Estimates, from a fitted model

Worth remembering: MgAs₂CuO₇ has an ML-estimated band gap of 3.0 electron volts.
Worth remembering: La₁.₉Y₀.₁Co₂Se₂O₃ has an ML-estimated band gap of 1.2 electron volts.
Worth remembering: Cs₁.₃K₀.₇LiScI₆ has an ML-estimated band gap of 3.5 electron volts.
Worth remembering: Al₀.₂In₀.₈GaMgSe₄ has an ML-estimated band gap of 3.0 electron volts.